Estimates, from a fitted model

# ML-estimated enthalpy of formation [eV/at.]; ML-estimated bulk modulus [GPa]
P-1 MnH₁₀SeO₉: -1.10 27
TmRu: -0.49 130
Na(AgTe)<sub>2</sub>: -0.40 36
P6<sub>3</sub>/mmc Mg<sub>3</sub>Ni: -0.10 57
KCs2ErCl6: -2.51 19
BrCl<sub>3</sub>: -0.15 7.0
P-1 Na<sub>4</sub>SiS<sub>4</sub>: -1.32 29
BaSi<sub>4</sub>: -0.29 57
CeSO<sub>3</sub>: -2.70 90
Pm-3 Zn11Sn2: -0.02 68
In4Ni3: -0.22 110
CeAs<sub>2</sub>: -1.14 73
NbAlB: -0.60 190
Cs4Zn2Br9Cl: -1.66 11
Y<sub>2</sub>TeO<sub>2</sub>: -3.28 90
YP<sub>3</sub>N<sub>6</sub>: -0.96 140
FeRb<sub>2</sub>SeO<sub>5</sub>: -1.58 38
YCuTe2O6Cl: -1.75 46
ClNO: 0.01 7.7
SeTa3: -0.36 170
Mg2W3S8: -1.02 90
AgBi<sub>2</sub>S<sub>3</sub>Br: -0.41 42
Gd2Fe2Si2Ni9Ge12: -0.43 140
LiIOF<sub>2</sub>: -1.73 28